Machine-learning estimates, not calculations

ML-estimated HSE06 predicts that C on O's site next to Ti on La's site in hexagonal La2O3 [P-3m1] (remark: shallow levels aren't counted) has a (2-/3-) triple acceptor level above the valence band of 4.92 eV.

ML-predicted HSE06 predicts that a complex of nitrogen-site arsenic and aluminum-site lithium in wurtzite AlN [P6_3mc] (remark: shallow levels aren't counted) has a (2+/+) double donor level above the valence band of 1.7 eV.

ML-estimated HSE06 predicts that Mn on Hf's site next to Sr on Hf's site in HfZrO4 [Pc] (an ordered alloy) (remark: shallow levels aren't counted) has a (0/-) acceptor level above the valence band of 1.34 eV.

ML-HSE06 gives a complex of hafnium-site aluminum and hafnium-site manganese in baddeleyite-type HfO2 (remark: shallow levels aren't counted) a (2-/3-) triple acceptor level above the valence band of 3.11 eV.

ML-HSE06 gives a complex of hafnium-site yttrium and hafnium-site zirconium in tetragonal HfSiO4 [I4_1/amd] (remark: shallow levels aren't counted) a (-/2-) double acceptor level above the valence band of 6.44 eV.

surrogate HSE06 predicts that a complex of substitutional gold and the chlorine interstitial in diamond cubic Si [Fd-3m] (remark: shallow levels aren't counted) has a (+/0) donor level above the valence band of 0.28 eV.

estimated HSE06 predicts that a complex of sulfur-site fluorine and zinc-site silicon in zincblende ZnS [F-43m] (remark: shallow levels aren't counted) has a (+/-) transition level above the valence band of 2.9 eV.

ML-predicted HSE06 gives a complex of silicon-site rhenium and oxygen-site sulfur in alpha-quartz SiO2 (remark: shallow levels aren't counted) a (2+/+) double donor level above the valence band of 1.86 eV.

ML-estimated HSE06 predicts that Ag on In's site next to Al on Ga's site in InGaZnO4 [P2/m] (an ordered alloy) (remark: shallow levels aren't counted) has a (-/2-) double acceptor level above the valence band of 1.4 eV.

ML-estimated HSE06 gives a complex of aluminum-site iron and oxygen-site gallium in alpha-Al2O3 [R-3c] (remark: shallow levels aren't counted) a (3-/4-) transition level above the valence band of 7.8 eV.

ML-HSE06 predicts that a complex of lanthanum-site tin and the nitrogen interstitial in rhombohedral LaAlO3 (remark: shallow levels aren't counted) has a (+/0) donor level above the valence band of 2.31 eV.

ML-predicted HSE06 gives P on O's site next to Sc on O's site in cubic Sc2O3 [Ia-3] (remark: shallow levels aren't counted) a (8+/6+) transition level above the valence band of 1.3 eV.

ML-estimated HSE06 gives Ga on Si's site next to Zr on Si's site in Si2N2O [Cmc21] (remark: shallow levels aren't counted) a (2-/3-) triple acceptor level above the valence band of 6.37 eV.

ML-predicted HSE06 gives a complex of gallium-site aluminum and an antimony interstitial in GaSb-I (remark: shallow levels aren't counted) a (+/0) donor level above the valence band of 0.43 eV.

ML-HSE06 predicts that a complex of carbon-site cadmium and silicon-site germanium in 4H-SiC [P6_3mc] (remark: shallow levels aren't counted) has a (-/2-) double acceptor level above the valence band of 2.03 eV.

ML-estimated HSE06 gives Ti on Ga's site next to interstitial F in wurtzite GaN [P63mc] (remark: shallow levels aren't counted) a (2+/+) double donor level above the valence band of 0.23 eV.

ML-HSE06 predicts that interstitial Cu next to interstitial Ni in C [Fd-3m] (remark: shallow levels aren't counted) has a (0/-) acceptor level above the valence band of 4.38 eV.

ML-HSE06 gives a complex of an indium-site vacancy and the cobalt interstitial in cubic In2O3 (remark: shallow levels aren't counted) a (+/0) donor level above the valence band of 1.56 eV.

ML-predicted HSE06 predicts that a complex of an arsenic-on-gallium antisite defect and arsenic-site fluorine in zincblende GaAs (remark: shallow levels aren't counted) has a (2+/0) transition level above the valence band of 0.54 eV.

ML-predicted HSE06 predicts that P on In's site next to interstitial Cu in zinc-blende InP [F-43m] (remark: shallow levels aren't counted) has a (3+/+) transition level above the valence band of 0.39 eV.

ML-estimated HSE06 predicts that Nb on B's site next to Ti on B's site in h-BN [P63/mmc] (remark: shallow levels aren't counted) has a (-/2-) double acceptor level above the valence band of 5.42 eV.

ML-HSE06 gives a complex of oxygen-site chlorine and the nickel interstitial in wurtzite BeO [P6_3mc] (remark: shallow levels aren't counted) a (0/-) acceptor level above the valence band of 7.57 eV.

ML-predicted HSE06 gives C on As's site next to interstitial Fe in zinc-blende AlAs [F-43m] (remark: shallow levels aren't counted) a (0/-) acceptor level above the valence band of 1.55 eV.

estimated HSE06 gives a complex of oxygen-site carbon and the manganese interstitial in rutile GeO2 (remark: shallow levels aren't counted) a (8+/7+) transition level above the valence band of 0.08 eV.

surrogate HSE06 predicts that a complex of zirconium-site hafnium and the nickel interstitial in m-ZrO2 (remark: shallow levels aren't counted) has a (+/0) donor level above the valence band of 3.19 eV.

estimated HSE06 predicts that a complex of zinc-site rhenium and zinc-site tin in zincite (ZnO) (remark: shallow levels aren't counted) has a (5+/4+) transition level above the valence band of 0.57 eV.

ML-estimated HSE06 predicts that a complex of gallium-site cadmium and gallium-site tantalum in zincblende GaP (remark: shallow levels aren't counted) has a (+/0) donor level above the valence band of 1.13 eV.

ML-predicted HSE06 gives a complex of gallium-site magnesium and oxygen-site phosphorus in β-Ga2O3 (remark: shallow levels aren't counted) a (2+/0) transition level above the valence band of 2.44 eV.

ML-HSE06 gives a complex of boron-site molybdenum and the carbon interstitial in cubic BAs [F-43m] (remark: shallow levels aren't counted) a (2+/+) double donor level above the valence band of 0.34 eV.